# Learned estimates of DFT results for materials that may not exist (not first-principles results)

Calculations on the MnSb(10-10) [P6_3/mmc]/NaBr(100) [Fm-3m] interface, fit 2 with ML-r2SCAN+rVV10 with HSE06 band edges (remark: this method failed a lab check) yield an electron barrier of 2.9 eV. With ML-r2SCAN+rVV10 with HSE06 band edges, we obtain for the FePt(001) [P4/mmm]/Ge2Sb2Te5(0001) [P-3m1] interface, fit 2 (remark: this method failed a lab check) an electron barrier of 0.0 eV. With ML-r2SCAN+rVV10 with HSE06 band edges, we obtain for P4/mbm V3B2(100) on I-42m Cu2CdSiTe4(103) (remark: this method failed a lab check) an electron barrier of 0.6 eV. Calculations on the BaPd(010) [Cmcm]/Mg3P2(110) [Ia-3] interface with ML-r2SCAN+rVV10 with HSE06 band edges (remark: this method failed a lab check) yield an electron barrier of 0.3 eV. Calculations on the CuSe2(101) [Pnnm]/GeSb2Te4(0001) [R-3m] interface with ML-r2SCAN+rVV10 with HSE06 band edges (remark: this method failed a lab check) yield an electron barrier of 0.4 eV. With ML-r2SCAN+rVV10 with HSE06 band edges, we obtain for the Ti(0001) [P6_3/mmc]/ZnIn2Se4(001) [I-4] interface (remark: this method failed a lab check) an electron barrier of 0.5 eV. With ML-r2SCAN+rVV10 with HSE06 band edges, we obtain for the Nb3Au(110) [Pm-3n]/MgTe2(100) [Pa-3] interface (remark: this method failed a lab check) an electron barrier of 0.9 eV. With ML-r2SCAN+rVV10 with HSE06 band edges, we obtain for the Ta2N(11-2-1) [P-31m]/RbAlF4(001) [P4/mbm] interface (remark: this method failed a lab check) an electron barrier of 4.9 eV.